The ML-estimated highest phonon frequency associated with Nb2PbF10 is 724 cm-1.
The ML-estimated direct gap associated with LiBi2I7 is 2.38 eV.
The ML-estimated bulk modulus associated with BePH4O5F (P-1) is 32.0 GPa.
The ML-estimated elastic constant C11 associated with Co0.2In0.8 is 116 GPa.